Estimates for ideal, clean interfaces

| formula | method | remark | work of separation [J/m²] |
|---|---|---|---|
| Hf(101̄0) grown on TcP₃(100) | ML-estimated r²SCAN+rVV10 | this method failed a lab check: work of separation | 4.96 |